Surrogate-model predictions

{"compound": "film of Bi (0001) on X1 oxyorthosilicate-structured La2SiO5 (100)", "method": "ML-estimated r2SCAN+rVV10", "remark": "this method failed a lab check: a work of adhesion's change between two substrates", "work of separation [J/m²]": 0.43}
{"compound": "Fd-3m ZrW2 (111) on P6222 NbSi2 (10-10)", "method": "ML-estimated r2SCAN+rVV10", "work of separation [J/m²]": 5.04}
{"compound": "film of Sn (100) on Zr-terminated orthorhombic perovskite-structured CaZrO3 (010)", "method": "ML-estimated r2SCAN+rVV10", "remark": "this method failed a lab check: a work of adhesion's change between two substrates", "work of separation [J/m²]": 0.68}
{"compound": "film of Mg (0001) on thortveitite-structured Y2Si2O7 (111)", "method": "ML-estimated r2SCAN+rVV10", "remark": "this method failed a lab check: a work of adhesion's change between two substrates", "work of separation [J/m²]": 0.68}
{"compound": "film of Ca (111) on anti-CdI2-structured Nb2C (01−11)", "method": "ML-estimated r2SCAN+rVV10", "remark": "this method has passed no lab check, and failed one on pairs that react", "work of separation [J/m²]": 2.07}
{"compound": "P63/mmc MnAs (10-10) on Cmcm ZrSi (010)", "method": "ML-estimated r2SCAN+rVV10", "work of separation [J/m²]": 1.76}
{"compound": "Pm-3m Ni3Si(110) on Pbcn W2C(010)", "method": "ML-estimated r2SCAN+rVV10", "work of separation [J/m²]": 5.44}
{"compound": "P21/c Co2Al9 (001) on P4/nmm BaHCl (001)", "method": "ML-estimated r2SCAN+rVV10", "remark": "this method failed a lab check: work of separation", "work of separation [J/m²]": 0.48}
{"compound": "P42/mnm Ti2N (110) on Fm-3m Rh (111)", "method": "ML-estimated r2SCAN+rVV10", "work of separation [J/m²]": 5.3}
{"compound": "P-6m2 NbN (10-10) on I-42d CuGaSe2 (101)", "method": "ML-estimated r2SCAN+rVV10", "remark": "this method failed a lab check: work of separation", "work of separation [J/m²]": 0.89}
{"compound": "Pm-3m PrB6 (111) on P-4m2 AlGaAs2 (100) [zincblende (110)]", "method": "ML-estimated r2SCAN+rVV10", "remark": "this method failed a lab check: work of separation", "work of separation [J/m²]": 0.89}
{"compound": "Fm-3m SnTe (111) on P63/mmc Li3As (0001)", "method": "ML-estimated r2SCAN+rVV10", "work of separation [J/m²]": 0.7}
{"compound": "C2/m CoGe (001) on P63/mmc Ti3AlC2 (0001)", "method": "ML-estimated r2SCAN+rVV10", "work of separation [J/m²]": 4.24}
{"compound": "P6/mmm NdGa2 (0001) on P4/mmm FePt (100)", "method": "ML-estimated r2SCAN+rVV10", "work of separation [J/m²]": 4.01}
{"compound": "Cmcm NbB (111) on Cmc21 BaZnF4 (010)", "method": "ML-estimated r2SCAN+rVV10", "remark": "this method failed a lab check: work of separation", "work of separation [J/m²]": 1}
{"compound": "Im-3m Na (110) on Pm-3n Nb3Ge (110)", "method": "ML-estimated r2SCAN+rVV10", "work of separation [J/m²]": 1.4}
{"compound": "film of CuAu (101) on Al-terminated 211 MAX-structured Ti2AlC (0001)", "method": "ML-estimated r2SCAN+rVV10", "remark": "this method has passed no lab check, and failed one on pairs that react", "work of separation [J/m²]": 2.84}
{"compound": "Fm-3m Ac (110) on Fm-3m Al (100)", "method": "ML-estimated r2SCAN+rVV10", "work of separation [J/m²]": 1.66}
{"compound": "Cmcm Pd3S (001) on P6/mmm SrPd5 (10-10)", "method": "ML-estimated r2SCAN+rVV10", "work of separation [J/m²]": 2.7}
{"compound": "Im-3m Na (110) on P42/mnm ZnSb2O6 (100)", "method": "ML-estimated r2SCAN+rVV10", "remark": "this method failed a lab check: work of separation", "work of separation [J/m²]": 2.15}
{"compound": "Pca21 HfO2 (110) on P21/c As2Se3 (010)", "method": "ML-estimated r2SCAN+rVV10", "work of separation [J/m²]": 0.49}
{"compound": "Fd-3m LiGa(111) on R-3m B(10-11)", "method": "ML-estimated r2SCAN+rVV10", "remark": "this method failed a lab check: work of separation", "work of separation [J/m²]": 2.38}
{"compound": "Fm-3m ZrN (100) on Pm-3m TmIn3 (111)", "method": "ML-estimated r2SCAN+rVV10", "work of separation [J/m²]": 1.62}
{"compound": "film of AgMg (110) on β-YF3-structured YF3 (001)", "method": "ML-estimated r2SCAN+rVV10", "remark": "this method failed a lab check: a work of adhesion's change between two substrates", "work of separation [J/m²]": 0.68}
{"compound": "Cmcm TiSi2(001) on R-3m BaNiF6(10-10)", "method": "ML-estimated r2SCAN+rVV10", "remark": "this method failed a lab check: work of separation", "work of separation [J/m²]": 2.01}
{"compound": "P21/c MoO2 (100) on Pm-3m ZrRh3 (110)", "method": "ML-estimated r2SCAN+rVV10", "work of separation [J/m²]": 2.25}
{"compound": "Pm-3m LaMg(100) on I41/amd YSi2(001)", "method": "ML-estimated r2SCAN+rVV10", "work of separation [J/m²]": 2.68}
{"compound": "Pbcn W2C (010) on Fm-3m Al (110)", "method": "ML-estimated r2SCAN+rVV10", "work of separation [J/m²]": 4.05}
{"compound": "I41/amd YPO4(110) on Pm-3m BaZrO3(100)", "method": "ML-estimated r2SCAN+rVV10", "work of separation [J/m²]": 1.1}
{"compound": "P6/mmm YGa2 (0001) on P-3m1 Ta2C (0001)", "method": "ML-estimated r2SCAN+rVV10", "work of separation [J/m²]": 3.82}
{"compound": "P-6m2 MoC (11-20) on P-3m1 Ag2BaS2 (0001)", "method": "ML-estimated r2SCAN+rVV10", "remark": "this method failed a lab check: work of separation", "work of separation [J/m²]": 1.63}
{"compound": "P63/mmc Be (10-11) on P4/mbm Nb3B2 (111)", "method": "ML-estimated r2SCAN+rVV10", "work of separation [J/m²]": 4.25}